Estimates, from a fitted model

Columns: ML-estimated second-order elastic constant C13 [GPa]; ML-estimated volume per atom [Å³ per atom]
Rb2Cd3 = 8, 36.5
SrCu₄F₁₀ = 62, 12.58
Zn₃Hg₂O₅ = 80, 13.27
Lu0.9Ti0.1 = 30, 28.1
YMg₂As₂N = 40, 18.67
Zn₂Ge = 50, 17.98
Sr(HS)₂ = 12, 20.2
ErGeCl7 = 7.3, 28.7
Zr₀.₈₂Ce₀.₁₈O₂ = 90, 12.02
La₄Mg₂Pd₂Ru = 44, 25.7
Y₀.₉₈Er₀.₀₂ = 21, 33.3
Ba2Sr3Tl0.3Cu4.7O11 = 63, 14.03
Si₃Ir₅ = 220, 13.58
P4₂/mnm CuI₂ = 13, 32.0
P3̄m1 Mg₂In₂Se₅ = 19, 25.8
SrH₂O₂ = 10, 11.96